Formula & Method & Remark & Unrelaxed interfacial separation energy per unit area [J/m^2] \\
\hline
a-HfO₂–MgPd interface & ML-r2SCAN meta-GGA & a learned potential made the glass & 1.9 \\
a-Al₂O₃–largely disordered La interface & ML-r2SCAN meta-GGA & a learned potential made the glass & 3.7 \\
crystalline Hf on amorphous SiO2 & ML-r2SCAN meta-GGA & a learned potential made the glass & 3.3 \\
a-Al₂O₃–Tc₃Al interface & ML-r2SCAN meta-GGA & a learned potential made the glass & 1.9 \\